Machine-learning estimates, not calculations

compound	space group	case	method	result
α-quartz SiO2	-	complex of I at an O site and an O atom occupying a Si site	surrogate HSE06	binding energy for I_O(+1) + O_Si(-1) → I_O–O_Si(0) 4.58 eV
Si-I	-	substitutional Ag on the Si sublattice paired with a C interstitial	surrogate HSE06	binding energy of the complex formed via Ag_Si(-1) + C_i(-1) → Ag_Si–C_i(-2) 1.48 eV
monoclinic HfO2	P21/c	nearest-neighbor pair of an O_i interstitial and a Br_O substitution	surrogate HSE06	binding energy with pair and constituents neutral 3.28 eV
wurtzite AlN	P63mc	complex of lanthanum on the aluminum site and a Ni_i interstitial	ML-HSE06	energy lowering upon pairing, La_Al(0) + Ni_i(0) → La_Al–Ni_i(0) 0.33 eV
HfZrO4	Pc	Sb atom occupying a Zr site next to Sr on the Hf site, an ordered alloy	ML-predicted HSE06	binding energy (positive if they attract) (Sb_Zr(+1) + Sr_Hf(-2) → Sb_Zr–Sr_Hf(-1)) 0.52 eV
4H-SiC	-	nitrogen interstitial beside antimony on the carbon site	ML-estimated HSE06	energy released by the reaction Sb_C(+1) + N_i(0) → Sb_C–N_i(+1) -0.25 eV
zinc-blende InP	F-43m	one Ti atom in place of a host In atom adjacent to substitutional I on the P site	ML-predicted HSE06	binding energy for all-neutral constituents 0.48 eV
bixbyite In2O3	Ia-3	complex of Be replacing an In atom and a Ge_In substitution	ML-predicted HSE06	energy released by the reaction Be_In(-1) + Ge_In(+1) → Be_In–Ge_In(0) 0.44 eV
monoclinic ZrO2	-	nearest-neighbor pair of a F_O substitution and As substituting for Zr	ML-estimated HSE06	binding energy of the neutral pair 2.65 eV
wurtzite GaN	-	In on Ga's site next to a vacancy of Ga	surrogate HSE06	binding energy (positive if they attract) (In_Ga(0) + v_Ga(-1) → In_Ga–v_Ga(-1)) 0.14 eV
rutile GeO2	P42/mnm	nearest-neighbor pair of an In atom occupying a Ge site and Cd on the Ge site	ML-HSE06	binding energy (positive if they attract) (Cd_Ge(-1) + In_Ge(-1) → Cd_Ge–In_Ge(-2)) -0.21 eV
α-Al2O3	-	nearest-neighbor pair of a Li interstitial and Zn on the Al site	ML-estimated HSE06	charge-neutral pair binding energy 7.76 eV
InGaZnO4	P2/m	nearest-neighbor pair of Zr in place of one Zn atom and Al substituting for Ga, an ordered alloy	surrogate HSE06	charge-neutral pair binding energy 0.07 eV